A fitted model's guesses for materials that may not exist (not first-principles results).

Within ML-DFT (r2SCAN), Ta2Co3Si2PW (Imma) is found to have a bare plasma frequency ωpl of 2.16 eV.
Within ML-r2SCAN+rVV10, a-C28H60Ni7O5 (density 2.309 g/cm³) (remark: a learned potential made the glass) is found to have an E of 191 GPa.
tetragonal Bi2S3 (No. 113) was studied in ML-DFT (r2SCAN), where its optical dielectric constant equals 11.5.
a-Al0.57Si0.37Nb0.06OxNy (N/(N+O) = 0.5) was studied in ML-r2SCAN+rVV10 (remark: a learned potential made the glass), where its ΔEf equals -2.11 eV/atom.
Within ML-DFT (r2SCAN), rhombohedral CuZn2BiSe4 (No. 160) is found to have an E_form of -0.52 eV/atom.
Within ML-hybrid DFT (HSE06), trigonal K3CdZn2F9 (No. 164) is found to have a predicted band gap Eg of 5.82 eV.
monoclinic Ni3HfO5 (No. 14) was studied in ML-DFT (r2SCAN), where its electron effective mass equals 6.3 m_0.
Within ML-DFT (r2SCAN), amorphous Sb82In11Pb7 oxide (remark: a learned potential made the glass) is found to have a low-frequency dielectric constant of 15.8.
Within ML-HSE06 + SOC, AlAs1−xSbx (x = 0.1875)/InxGa1−xAs (x = 0.5625), pseudomorphic on InP(110) (remark: this method failed a lab check) is found to have a conduction band discontinuity ΔEc (positive if higher in the second layer) of -0.79 eV.
Within ML-r2SCAN+rVV10, a-H27P65Si8 (density 2.378 g/cm³) (remark: a learned potential made the glass) is found to have a ΔEf of 0.19 eV/atom.
Within ML-r2SCAN+rVV10 with HSE06 band edges, the interface between Zn(0001) and rock salt-type NaCl(001) is found to have a Schottky barrier to the conduction band of 3.07 eV.
Within ML-r2SCAN+D3, a-As45Ge13S32Te10 (remark: a learned potential made the glass) is found to have a formation energy E_f of -0.02 eV/atom.